Machine-learning estimates, not calculations

With ML-predicted r2SCAN+rVV10, we obtain for R-3c CaCO3(10-11) on top of C2/m NiPS3(001) a work of separation of 0.3 J/m^2.

Calculations on Cmc21 WP2(021) on top of I4/mcm Zr2Si(211) with ML-predicted r2SCAN+rVV10 yield a work of separation of 3 J/m^2.

Calculations on Fd-3m Co3O4(100) on top of Fm-3m LiCl(100) with ML-predicted r2SCAN+rVV10 yield a work of separation of 0.8 J/m^2.

With ML-predicted r2SCAN+rVV10, we obtain for Fddd Ag2SO4(011) on top of Fm-3m Cs2PbCl6(110) a work of separation of 0.3 J/m^2.

Calculations on Im-3m Cs(100) on top of Pm-3m SrMg(100) with ML-predicted r2SCAN+rVV10 yield a work of separation of 0.5 J/m^2.

With ML-predicted r2SCAN+rVV10, we obtain for Fd-3m YIr2(111) on top of Pa-3 MgSe2(100) (remark: this method failed a lab check: work of separation) a work of separation of 3.2 J/m^2.

Calculations on P63/mmc V2GaC(10-10) on top of Pnma BaCeO3(001) with ML-predicted r2SCAN+rVV10 (remark: this method failed a lab check: work of separation) yield a work of separation of 1.4 J/m^2.

With ML-predicted r2SCAN+rVV10, we obtain for Fm-3m Al(100) on top of P63/mmc MnTe(10-10) (remark: this method failed a lab check: work of separation) a work of separation of 0.6 J/m^2.